Estimated by a model fitted to DFT

Pm-3n Nb3Au(110) on P63/mmc Lu(0001) / ML-estimated r2SCAN+rVV10 / work of separation 3.66 J m⁻²
Pm-3m VIr3(100) on Fm-3m Ag(100) / ML-estimated r2SCAN+rVV10 / work of separation 3.61 J m⁻²
Bi2Se3O10(100) (C2/c) on top of ZnAs2(100) (P2_1/c) / ML-estimated r2SCAN+rVV10 / work of separation 0.55 J m⁻²
Y2C(0001) (R-3m) on top of Pd2Si(0001) (P-62m) / ML-estimated r2SCAN+rVV10 / work of separation 3.55 J m⁻²
Mg(10-11) (P6_3/mmc) on top of CdSiAs2(101) (I-42d) / ML-estimated r2SCAN+rVV10 (remark: this method failed a lab check: work of separation) / work of separation 1.01 J m⁻²
BaMoO3(110) (Pm-3m) on top of Nb3S4(11-20) (P6_3/m) / ML-estimated r2SCAN+rVV10 / work of separation 1.01 J m⁻²
Pnma GdAlO3(001) on P2/c GdTaO4(001) / ML-estimated r2SCAN+rVV10 / work of separation 1.83 J m⁻²
Ag(100) (Fm-3m) on top of CdGeAs2(100) (I-42d) / ML-estimated r2SCAN+rVV10 (remark: this method failed a lab check: work of separation) / work of separation 1.21 J m⁻²